# Properties predicted by machine learning for materials that may not exist

Calculations on the single-layer MoSe₂/RuO₂ (110) interface with ML-r²SCAN+rVV10 with HSE06 band edges (remark: this method failed a lab check) yield a φBn of 1.40 eV.
With ML-r2SCAN meta-GGA, we obtain for Y₂ZrMnAsC₂ (P2₁/m) a ΔEf of -0.81 eV per atom.
Calculations on NaHoTiO4 (P4/nmm) with ML-HSE06 hybrid DFT yield an optical permittivity ε_opt of 3.77.
With ML-RPBE, we obtain for a (010) slab of TaGaAg (Cmcm) a hydrogen adsorption energy calculated with the RPBE functional of 0.20 eV.
Calculations on Er₃NiPd (R3) with ML-r2SCAN meta-GGA yield a bulk modulus B0 of 73 GPa.
With ML-r²SCAN+rVV10, we obtain for tetragonal Ga₂AsP (100) [zincblende (110)] with a rhombohedral Sb (0001) overlayer (remark: this method failed a lab check) a separation work of 0.42 J m-2.
With ML-r2SCAN meta-GGA, we obtain for YSc₉Zr₂ (P4/mmm) a ΔEf of 0.08 eV per atom.
Calculations on amorphous Si₀.₀₂As₀.₁₃Te₀.₈₅ with an ML model of a learned potential yield a mass density of 5.67 g/cm^3.
Calculations on amorphous Gd0.8Ta0.2O1.7 on 4H-SiC with ML-r²SCAN with hybrid band edges (remark: a learned potential made the glass; this method failed a lab check) yield an electron barrier height of 0.12 eV.
Calculations on CsC₆O₃NH₄ (P2₁/c) with ML-r2SCAN meta-GGA yield a bulk modulus B0 of 15.2 GPa.
With an ML model of a learned potential, we obtain for amorphous Ge₀.₂₄As₀.₀₉Sb₀.₁₇Te₀.₅ a mass density of 5.60 g/cm^3.
Calculations on the GaAs₀.₁₂₅Sb₀.₈₇₅–In₀.₅₆₂₅Al₀.₄₃₇₅P heterointerface on InAs(001) with ML-HSE06 + SOC (remark: this method failed a lab check) yield a conduction band offset Ec(second layer) − Ec(first layer) of 0.04 eV.